Surrogate-model predictions

Pm-3n V3Ge(100) on Pm-3m NiAl(110) by ML-estimated r²SCAN+rVV10 → interfacial work of separation 3.38 J/m2
TiN(100) (Fm3̄m)/Ta(100) (Im3̄m) junction by ML-estimated r²SCAN+rVV10 → interfacial work of separation 2.9 J/m2
Sr₂Nb₅O₉(001) (P4/mmm)/Hf₂Si(101) (I4/mcm) junction by ML-estimated r²SCAN+rVV10 → interfacial work of separation 2.12 J/m2
KLaTe₂(101̄4) (R3̄m)/YScO₃(001) (Pnma) junction by ML-estimated r²SCAN+rVV10 → interfacial work of separation 0.96 J/m2
P6/mmm YCu5(11-21) on Fm-3m TiN(100) by ML-estimated r²SCAN+rVV10 → interfacial work of separation 1.84 J/m2
I4/mmm Sr4As2O(001) on R-3m BaTiF6(11-20) by ML-estimated r²SCAN+rVV10 → interfacial work of separation 0.48 J/m2
Zr₃Ge(100) (P4₂/n)/TaIr₃(100) (Pm3̄m) junction by ML-estimated r²SCAN+rVV10 → interfacial work of separation 5.12 J/m2
BeO₂H₂(101) (P2₁2₁2₁)/BeO(101̄0) (P6₃mc) junction by ML-estimated r²SCAN+rVV10 → interfacial work of separation 1.09 J/m2